Surrogate-model predictions

ML-predicted HSE06 gives Y substituting for Zn directly beside a vacant Zn site in zinc-blende ZnS (F-43m) a binding energy with the Fermi level at mid-gap of 1.19 eV.

surrogate HSE06 gives one Ga atom in place of a host C atom adjacent to P at a site normally held by C in 4H-SiC (P63mc) (remark: shallow levels aren't counted) a +1/0 thermodynamic level (from VBM) of 0.94 eV.

ML-HSE06 gives the O interstitial and the Be interstitial side by side in alpha-quartz SiO2 (P3221) (remark: shallow levels aren't counted) a thermodynamic charge transition level (0/-1) from the valence band of 6.54 eV.

surrogate HSE06 predicts that the Fe_Mo-Se_S complex in molybdenite (MoS2) (P63/mmc) has a binding energy, neutral complex from neutral partners of -0.05 eV.

estimated HSE06 gives Ti substituting for Hf paired with an interstitial Cr atom at nearest-neighbour distance in monoclinic HfO2 (P21/c) (remark: shallow levels aren't counted) a ε(0/-1) − E_V of 4.13 eV.

estimated HSE06 hybrid DFT gives a pair made of a substitutional B impurity at the Si site and a vanadium interstitial defect in β-Si₃N₄ (remark: shallow levels aren't counted) a (+1/0) defect level above the top of the valence band of 3.11 eV.

estimated HSE06 predicts that a vacant O site directly beside interstitial Be in alpha-Al2O3 (R-3c) has a Fermi-level-dependent binding energy at mid-gap of 2.01 eV.

ML-HSE06 predicts that Hf on Ga's site next to a vacancy of N in wurtzite GaN has a E_B (neutral) of 1.17 eV.

surrogate HSE06 gives substitutional O on the Zn sublattice beside Cu in place of one Zn atom in B4 ZnO a binding energy associated with Cu_Zn(0) + O_Zn(+1) → Cu_Zn–O_Zn(+1) of 0.59 eV.

estimated r2SCAN predicts that Te on Co moving with a neighbouring V_Co in hcp Co has a long-range migration barrier of 1 eV.

estimated HSE06 gives F on O's site next to interstitial N in hexagonal La2O3 (remark: shallow levels aren't counted) a transition level below conduction band (+3/+2) of 3.49 eV.

ML-HSE06 gives a complex of the oxygen vacancy and a manganese interstitial in cuprite Cu2O a fixed-charge binding energy for v_O(0) + Mn_i(0) → v_O–Mn_i(0) of 0.55 eV.

estimated HSE06 gives the Re_Hf-Ta_Zr complex in HfZrO4 (Pc) (an ordered alloy) (remark: shallow levels aren't counted) a transition level for +3/+2 relative to the VBM of 2.52 eV.

estimated HSE06 gives Na at a site normally held by In immediately neighbouring a single F atom replacing O in bixbyite In2O3 (remark: shallow levels aren't counted) a transition level above valence band (+1/0) of 0.53 eV.

ML-predicted HSE06 gives a Br atom occupying a N site paired with C in place of one N atom in wurtzite AlN (P63mc) a binding energy when E_F lies at mid-gap of 1.24 eV.

estimated HSE06 gives the interstitial As atom, q = -1 in GeO2 (P42/mnm) (rutile) a kinetic barrier to long-range diffusion of 0.98 eV.

surrogate HSE06 predicts that Al on Sn's site next to Be on Sn's site in rutile SnO2 (remark: shallow levels aren't counted) has a transition level above valence band (0/-1) of 1.17 eV.

ML-HSE06 predicts that a complex of the Ge-on-Al substitution and Mn at a site normally held by Al at nearest-neighbour separation in zinc-blende AlAs (remark: shallow levels aren't counted) has a thermodynamic +1/0 level above the valence band of 0.59 eV.

ML-predicted HSE06 predicts that interstitial Ga, q = +1 in CaF2 (Fm-3m) (fluorite-type) has a migration barrier of 1.13 eV.

surrogate HSE06 predicts that a complex of Re at a Ti site and W in place of one Sr atom in tetragonal SrTiO3 has a stabilization energy of the pair in Re_Ti(+3) + W_Sr(+3) → Re_Ti–W_Sr(+6) of -0.18 eV.

ML-predicted HSE06 gives interstitial Sn diffusion in ZnTe (F-43m) (zinc-blende, charge +4) a migration enthalpy of 1.46 eV.

ML-predicted HSE06 gives Zr on B's site next to a vacancy of N in hexagonal BN a binding energy evaluated at the valence band's top of 1.28 eV.

estimated HSE06 predicts that La on Zn's site next to N on Se's site in zinc-blende ZnSe has a binding energy (positive if they attract) (between neutral defects) of 3.24 eV.

ML-estimated r2SCAN predicts that interstitial Sn atoms in charge state 0 in LiTaO3 (R3c) (rhombohedral) has a migration barrier of 1.01 eV.

estimated HSE06 predicts that Mo substituting for Ga next to the Cl-on-O substitution in beta-Ga2O3 (C2/m) has a charge-neutral pair binding energy of 0.02 eV.

ML-predicted HSE06 predicts that the Li-on-Zr substitution directly beside a single N atom replacing O in monoclinic ZrO2 has a stabilization energy of the pair in Li_Zr(-1) + N_O(+2) → Li_Zr–N_O(+1) of 3.64 eV.

ML-HSE06 gives a nearest-neighbor pair of F in place of one O atom and substitutional Cl on the O sublattice in rutile (TiO2) a Fermi-level-dependent binding energy at mid-gap of 0.05 eV.

estimated HSE06 gives W atom at an interstitial site in the 0 charge state in GaSb (zinc-blende) an energy barrier for diffusion (excluding formation) of 1.31 eV.

ML-HSE06 gives one Hf atom in place of a host Mg atom next to Na at a site normally held by Mg in MgO (Fm-3m) a binding energy, neutral complex from neutral partners of 6.04 eV.

ML-estimated HSE06 gives migration of interstitial silver in Si2N2O (Cmc21) (orthorhombic, charge +2) a kinetic barrier to long-range diffusion of 0.66 eV.

ML-HSE06 gives Pt on interstitial sites carrying total charge +1 in GaP (zinc-blende) a migration enthalpy of 0.54 eV.

surrogate HSE06 gives a complex of Mg occupying one Si site and the Cr interstitial at nearest-neighbour separation in diamond cubic Si (Fd-3m) (remark: shallow levels aren't counted) a thermodynamic 0/-1 level above the valence band of 0.86 eV.